Output of a DFT surrogate.

Calculations on amorphous SiO2-TiO2 (molar ratio 89:11) with ML-DFT-r2SCAN (remark: a learned potential made the glass) yield a formation energy E_f of -2.94 eV atom⁻¹.
Calculations on CoSnGaS2 (space group No. 8) with ML-DFT-r2SCAN yield a hole mass of 0.84 m0.
With ML-r2SCAN+rVV10, we obtain for L21 Co2FeAl(110) with a trigonal ZrTe2(0001) overlayer (remark: this method failed a lab check) an ideal work of separation of 1.22 J/m².
Calculations on Hg5Zn5Te9Se (space group No. 12) (at 300 kelvin) with ML-r2SCAN+rVV10 yield an isotopically pure lattice thermal conductivity of 0.60 W/m·K.
Calculations on a (170)-oriented surface of U2S2Pa5 (space group No. 65) with ML-DFT-r2SCAN yield a work function φ of 3.33 eV.
With ML-r2SCAN with HSE06's shift, we obtain for amorphous Ge39S22Sb39 (remark: a learned potential made the glass; this method failed a lab check) an estimated Tauc-plot optical bandgap of 0.27 eV.
With ML-r2SCAN with HSE06 band edges, we obtain for a missing N atom (V_N) in C14H19N (space group No. 2) (remark: further charges may be stable) a trap level Et − Ev (+/0) of 0.61 eV.
Calculations on amorphous As4S20Te76 with ML-r2SCAN with HSE06's shift (remark: a learned potential made the glass; this method failed a lab check) yield an estimated Tauc-plot optical bandgap of 0.56 eV.
With ML-DFT-r2SCAN, we obtain for TaAl4VAs4N (space group P4/nmm) an enthalpy of formation of -0.55 eV atom⁻¹.
With ML-DFT-r2SCAN, we obtain for Sc3RuC4 on InGaP2(110) an interfacial energy of -0.28 J/m².
With ML-HSE06+SOC, we obtain for InxGa1−xAs (x = 0.625)/GaAs1−xPx (x = 0.6875) (substrate: In0.5Al0.5P(110)) (remark: this method failed a lab check) an Ec(GaAs0.3125P0.6875) - Ec(In0.625Ga0.375As) of 0.52 eV.
Calculations on WSSe monolayer (S side down) on a PtTe2 electrode with ML-r2SCAN+rVV10 yield an unrelaxed separation energy per unit area of 0.29 J/m².